{"formula": "ScRu contact on diamond (111)", "xc": "ML-r2SCAN", "energy per unit interface area [J/m^2]": 2.44}
{"formula": "ScB2 contact on diamond (001)", "xc": "ML-r2SCAN", "energy per unit interface area [J/m^2]": 3.65}
{"formula": "CrB contact on c-BN (001)", "xc": "ML-r2SCAN", "energy per unit interface area [J/m^2]": 4.97}
{"formula": "ScRu contact on AlSb (001)", "xc": "ML-r2SCAN", "energy per unit interface area [J/m^2]": -0.26}
{"formula": "TaPt3 on BP(110)", "xc": "ML-r2SCAN", "energy per unit interface area [J/m^2]": 1.84}
{"formula": "NiP contact on AlN (000-1)", "xc": "ML-r2SCAN", "energy per unit interface area [J/m^2]": 1.96}
{"formula": "LaPd5 on GaAs(110)", "xc": "ML-r2SCAN", "energy per unit interface area [J/m^2]": -0.06}
{"formula": "Nb2AlC on N-terminated diamond(110)", "xc": "ML-r2SCAN", "energy per unit interface area [J/m^2]": 4.14}
{"formula": "Nb2Se contact on Cd2SeTe (001)", "xc": "ML-r2SCAN", "energy per unit interface area [J/m^2]": 0.18}
{"formula": "NiSi contact on AlSb (001)", "xc": "ML-r2SCAN", "energy per unit interface area [J/m^2]": 1.12}
{"formula": "TiIr3 contact on AlGaN2 (0001)", "xc": "ML-r2SCAN", "energy per unit interface area [J/m^2]": 1.56}
{"formula": "YAs contact on InGaAs2 (001)", "xc": "ML-r2SCAN", "energy per unit interface area [J/m^2]": 0.68}
{"formula": "Pt5Ga3 contact on CdZnTe2 (110)", "xc": "ML-r2SCAN", "energy per unit interface area [J/m^2]": 0.75}
{"formula": "Ta2AlC contact on InAlAs2 (001)", "xc": "ML-r2SCAN", "energy per unit interface area [J/m^2]": 0.84}
{"formula": "YRh5 contact on CdSe (10-10)", "xc": "ML-r2SCAN", "energy per unit interface area [J/m^2]": -0.35}
{"formula": "Pd5B2 contact on GaAs (110)", "xc": "ML-r2SCAN", "energy per unit interface area [J/m^2]": 0.56}